Estimated by a model fitted to DFT

Compound, Method, Remark, Work of interfacial separation [J/m^2]
I4/mcm TiSb2(101) on P63mc GaN(11-20), ML-r2SCAN+rVV10, this method failed a lab check: work of separation, 1.54
LiZn(110) [Fd-3m]/RbO(001) [Immm], ML-r2SCAN+rVV10, this method failed a lab check: work of separation, 0.38
NbN(10-12) [P-6m2]/HfTe3(001) [P21/m], ML-r2SCAN+rVV10, -, 1.95
NiGe(001) [Pnma]/B(01-12) [R-3m], ML-r2SCAN+rVV10, this method failed a lab check: work of separation, 2.67
K3AuO(110) [Pm-3m]/Ba3GeO(010) [Pnma], ML-r2SCAN+rVV10, -, 1.17
Ni2Si(001) [Pnma]/NbIr3(111) [Pm-3m], ML-r2SCAN+rVV10, -, 4.55
Pm-3m FeRh(100) on I-43m Ca4Al6O13(100), ML-r2SCAN+rVV10, this method failed a lab check: work of separation, 1.56
I4/mmm NbPd3(101) on Cmcm TaB(111), ML-r2SCAN+rVV10, -, 4.82